## Ir(111)–Al-terminated V2AlC(0001) interface
ML-r²SCAN+rVV10 results
remark: this method failed a lab check
work of separation: 4.94 J/m²

## Ir(001)–Sn-terminated CaSnO3(010) interface
ML-r²SCAN+rVV10 results
remark: this method failed a lab check
work of separation: 2.41 J/m²

## Ti(0001)–MoB2(01−12) interface
ML-r²SCAN+rVV10 results
remark: this method failed a lab check
work of separation: 5.18 J/m²

## Ir(001)–ZrSi2(001) interface
ML-r²SCAN+rVV10 results
remark: this method failed a lab check
work of separation: 5.31 J/m²

## AgMg(110) on B-ended Mo2B(001) (CuAl2 structure)
ML-r²SCAN+rVV10 results
remark: this method failed a lab check
work of separation: 2.54 J/m²

## Sb(0001)–TiSi-terminated Ti5Si3(10−11) interface
ML-r²SCAN+rVV10 results
remark: this method failed a lab check
work of separation: 1.64 J/m²

## Sb(0001)–Y2SiO5(001) interface
ML-r²SCAN+rVV10 results
remark: this method failed a lab check
work of separation: 0.41 J/m²

## AgMg(110)–ZnGa2O4(001) interface
ML-r²SCAN+rVV10 results
remark: this method failed a lab check
work of separation: 1.52 J/m²

## RuAl(110)–Hf-terminated SrHfO3(010) interface
ML-r²SCAN+rVV10 results
remark: this method failed a lab check
work of separation: 1.49 J/m²

## Ti(0001)–rutile-type SiO2(100) interface
ML-r²SCAN+rVV10 results
remark: this method failed a lab check
work of separation: 1.82 J/m²

## Ba(110)–HfSi2(101) interface
ML-r²SCAN+rVV10 results
remark: this method failed a lab check
work of separation: 1.87 J/m²

## Sn(100)–OsB2(110) interface
ML-r²SCAN+rVV10 results
remark: this method failed a lab check
work of separation: 1.81 J/m²